{"formula": "Fe2Si8Ge4B", "sg": "P-3, no. 147", "xc": "ML-r2SCAN meta-GGA", "E_form [eV/atom]": 0.0}
{"formula": "Mo3W8", "sg": "C2/m, no. 12", "case": "migration of the W vacancy, path: the easiest", "xc": "ML-r²SCAN on a learned potential's paths", "migration energy [eV]": 2.3}
{"formula": "junction between Si and InAlP (56.25% In), coherently strained to (001)-oriented InP", "xc": "ML-HSE06 + spin-orbit coupling", "remark": "this method failed a lab check", "conduction band offset of In0.5625Al0.4375P with respect to Si [eV]": 0.8}
{"formula": "Cu3Au(110) with an IrO2(100) overlayer", "xc": "ML-r²SCAN+rVV10", "remark": "this method failed a lab check", "work of separation [J m⁻²]": 2.4}
{"formula": "TiMn3O8", "sg": "C2, no. 5", "xc": "ML-r²SCAN+U", "E_form [eV/atom]": -2.1}
{"formula": "NiZn3O4", "sg": "Pm-3m, no. 221", "xc": "ML-r2SCAN meta-GGA", "predicted bandgap [eV]": 1.2}
{"formula": "junction between SiGe (43.75% Ge) and SiGe (87.5% Ge), coherently strained to (001)-oriented Si", "xc": "ML-HSE06 + spin-orbit coupling", "remark": "this method failed a lab check", "conduction band offset of Si0.125Ge0.875 with respect to Si0.5625Ge0.4375 [eV]": 0.2}
{"formula": "Y(0001) on Sr-ended SrZrO3(010) (orthorhombic perovskite structure)", "xc": "ML-r²SCAN+rVV10", "remark": "this method failed a lab check", "work of separation [J m⁻²]": 1.4}